compound & space group & system & theory & isotropic part of the surface stress tensor (positive for tension) [N/m] \\
\hline
Zr$_{2}$Fe$_{3}$Ru$_{2}$Rh$_{3}$ & R$\bar{3}$m, no. 166 & (11$\bar{2}$3)-oriented surface & ML-r²SCAN & 2.26 \\
Ba$_{2}$AgSn$_{3}$ & Fmmm, no. 69 & (011)-oriented surface & ML-r²SCAN & 0.31 \\
SrCuAsN & P4/nmm, no. 129 & (100)-oriented surface & ML-r²SCAN & 0.08 \\
Ir$_{2}$CoSn & I4/mmm, no. 139 & (001)-oriented surface & ML-r²SCAN & 0.87 \\
C$_{2}$H$_{2}$BClF$_{3}$N & P$\bar{1}$, no. 2 & (100)-oriented surface & ML-r²SCAN & 0.11 \\
Ac$_{3}$Ni$_{8}$Si$_{6}$ & Fmmm, no. 69 & (111)-oriented surface & ML-r²SCAN & 1.33 \\
barium monoaluminate (BaAl$_{2}$O$_{4}$) & Pnma, no. 62 & (001)-oriented surface & ML-r²SCAN & 1.56 \\
Ba$_{3}$In$_{2}$O$_{6}$ & I4/mmm, no. 139 & (110)-oriented surface & ML-r²SCAN & 0.68 \\
RbBiTiS4 & P21/c & (001) surface plane & ML-r2SCAN+rVV10 & 0.06 \\
PrCoB$_{4}$ & Pbam, no. 55 & (110)-oriented surface & ML-r²SCAN & 2.23 \\
Ba$_{6}$Be$_{2}$N & P2$_{1}$/c, no. 14 & (010)-oriented surface & ML-r²SCAN & 0.14 \\
BaLaPdGe2Si & Fmmm & (001) surface & ML-r²SCAN & 0.53 \\
Mn$_{3}$Fe$_{2}$Si$_{3}$ & P6$_{3}$/mcm, no. 193 & (10$\bar{1}$1)-oriented surface & ML-r²SCAN & 1.14 \\
AgAuSn2Se4 & Fmm2 & (010) surface & ML-r2SCAN+rVV10 & 0.36 \\
FeRh$_{6}$Pd & P4/mmm, no. 123 & (110)-oriented surface & ML-r²SCAN & 2.19 \\
TiCuSn2 & P4/nmm & (201) surface & ML-r²SCAN & 2.10 \\
Sr$_{6}$VF$_{12}$ & Pbca, no. 61 & (010)-oriented surface & ML-r²SCAN & 0.24 \\
ZrIrPd2 & I4/mmm & (101) surface & ML-r²SCAN & 1.89 \\
chromium(II) telluride (CrTe) & Pnma, no. 62 & (101)-oriented surface & ML-r²SCAN & 0.74 \\
strontium nickel tungstate (Sr$_{2}$NiWO$_{6}$) & P2$_{1}$/c, no. 14 & (001)-oriented surface & ML-r²SCAN & 1.06 \\
CsYBeSe$_{3}$ & Cmcm, no. 63 & (010)-oriented surface & ML-r2SCAN+rVV10 & -0.08 \\
gamma-Ag$_{5}$Zn$_{8}$ & - & (211)-oriented surface & ML-r²SCAN & 1.22 \\
TaZn$_{2}$Pd$_{2}$Au$_{10}$ & C2/m, no. 12 & (40$\bar{1}$)-oriented surface & ML-r²SCAN & 2.42 \\
AgCd$_{2}$AlTe$_{4}$ & I$\bar{4}$2m, no. 121 & (110)-oriented surface & ML-r2SCAN+rVV10 & 0.35 \\
Pa$_{2}$SbN$_{2}$ & I4/mmm, no. 139 & (103)-oriented surface & ML-r²SCAN & 1.75 \\
SnNiGa$_{2}$ & Cmcm, no. 63 & (010)-oriented surface & ML-r²SCAN & 1.30 \\
LaNi$_{2}$Ge$_{2}$ & I4/mmm, no. 139 & (001)-oriented surface & ML-r²SCAN & 1.08 \\
LaIrGa$_{2}$ & Cmmm, no. 65 & (131)-oriented surface & ML-r²SCAN & 0.90 \\
Hf$_{3}$P$_{2}$S$_{3}$ & Cmcm, no. 63 & (010)-oriented surface & ML-r2SCAN+rVV10 & 0.58 \\
YPd$_{2}$Te$_{2}$ & Ibam, no. 72 & (231)-oriented surface & ML-r²SCAN & 1.11 \\
Ba3Sr3Zn4Pd14 & Cm & (010) surface & ML-r²SCAN & 1.10 \\
HPO$_{3}$ & P1, no. 1 & ($\bar{1}$11)-oriented surface & ML-r2SCAN+rVV10 & 0.16 \\